orthorhombic NaBa2Cu3O6 (space group Fmmm) by ML-r2SCAN and HSE06 → ε(0) 12
Mo31SbO48 (space group R3) by ML-r2SCAN+U and HSE06 → ε(0) 12
rhombohedral Li3Mg5PbBi3 (space group R3m) by ML-DFT-r2SCAN → ε(0) 24
monoclinic CsBr (space group P2/c) by ML-r2SCAN and r2SCAN+rVV10 → ε(0) 5.5
orthorhombic NaCd2InS4 (space group Pmn21) by ML-DFT-r2SCAN → ε(0) 8
CsPuF5 (space group C2/c) by ML-DFT-r2SCAN → ε(0) 7
rhombohedral KMgCl3 (space group R-3m) by ML-r2SCAN+U+rVV10 and HSE06 → ε(0) 7
tetragonal BaGa2GeN4 (space group I-42m) by ML-DFT-r2SCAN → ε(0) 15
orthorhombic Rb3Ca9Mg7H35 (space group Cmc21) by ML-r2SCAN and HSE06 → ε(0) 11
RbVCl3 (space group P63/mmc) by ML-r2SCAN+U+rVV10 and HSE06 → ε(0) 7
rhombohedral CuSnO3 (space group R-3) by ML-DFT-r2SCAN → ε(0) 10
triclinic ZnReVF6 (space group P-1) by ML-r2SCAN+U and HSE06 → ε(0) 5.9
monoclinic Cr3In2O5F5 (space group P21) by ML-r2SCAN+U and HSE06 → ε(0) 10
orthorhombic NaNb3O8 (space group Ibam) by ML-r2SCANh → ε(0) 41
orthorhombic Li2MgHfO4 (space group Pmn21) by ML-r2SCAN+U, with HSE06's ε∞ → ε(0) 8
orthorhombic RbMn4(PO4)3 (space group Pnnm) by ML-r2SCANh → ε(0) 8